Machine-learning estimates, not calculations

## CuAu(101)/La2O3(0001) (A-type sesquioxide type)
ML-r2SCAN+rVV10 results
remark: this method failed a lab check: a work of adhesion's change between two substrates
work of separation W_sep: 0.82 J/m2

## film of Cs2HgO2(101) on TlAgTe(001)
ML-r2SCAN+rVV10 results
work of separation W_sep: 0.43 J/m2